# Values estimated by a neural network (not calculations)

Compound & Symmetry & Case & Theory & Remark & Result \\
\hline
As2 Be1 Si1 & No. 115 & Sb_i center & an ML model of the study of a defect (r2SCAN, against HSE06's band edges) & further charges may be stable & energy of formation of the defect with the Fermi energy at the gap centre, in the growth limit that favours it 5.1 eV \\
ordered In0.25Ga0.75As & No. 215 & As_In center, Δμ at the growth limit of lowest defect ΔH_f & ML-r2SCAN with HSE06 band edges & further charges may be stable & defect formation energy at mid-gap 1.2 eV \\
Ac1 Al1 Li2 S4 & No. 121 & H_i center, Δμ at the growth limit of lowest defect ΔH_f & ML-r2SCAN with HSE06 band edges & further charges may be stable & defect formation energy at mid-gap 1.6 eV \\
Cd8 S6 Se1 Te1 & No. 115 & B_i center & an ML model of the study of a defect (r2SCAN+rVV10, against HSE06's band edges) & further charges may be stable & energy of formation of the defect with the Fermi energy at the gap centre, in the growth limit that favours it 2.8 eV \\
RbVS3 & Cmc21 & S vacancy, in the growth that favours it most & ML-r2SCAN+rVV10 with HSE06 band edges & further charges may be stable & defect formation energy at mid-gap 0.6 eV \\
Ag1 Bi1 P2 Se6 & No. 149 & I_Se center, Δμ at the growth limit of lowest defect ΔH_f & ML-r2SCAN+rVV10 with HSE06 band edges & further charges may be stable & defect formation energy at mid-gap 1.6 eV \\
Bi1 Rh1 Se1 & No. 198 & N_Se center, Δμ at the growth limit of lowest defect ΔH_f & ML-r2SCAN with HSE06 band edges & further charges may be stable & defect formation energy at mid-gap 3.9 eV \\
I2 Po2 Ta1 & No. 2 & Pd_i center & an ML model of the study of a defect (r2SCAN+rVV10, against HSE06's band edges) & further charges may be stable & energy of formation of the defect with the Fermi energy at the gap centre, in the growth limit that favours it 1.1 eV \\
Ba1 Cd2 Sb2 & No. 164 & Cd_Ba center, Δμ at the growth limit of lowest defect ΔH_f & ML-r2SCAN+rVV10 with HSE06 band edges & further charges may be stable & defect formation energy at mid-gap 0.7 eV \\
Ca3 O7 Ti2 & No. 36 & Al_Ti center, Δμ at the growth limit of lowest defect ΔH_f & ML-r2SCAN with HSE06 band edges & further charges may be stable & defect formation energy at mid-gap 0.1 eV \\
Ba1 Ca3 Lu8 Te16 & No. 51 & Va_Te center, Δμ at the growth limit of lowest defect ΔH_f & ML-r2SCAN+rVV10 with HSE06 band edges & further charges may be stable & defect formation energy at mid-gap 1.0 eV \\
Al1 O6 Ru1 Sr2 & No. 225 & Va_O center, Δμ at the growth limit of lowest defect ΔH_f & ML-r2SCAN with HSE06 band edges & further charges may be stable & defect formation energy at mid-gap 0.6 eV \\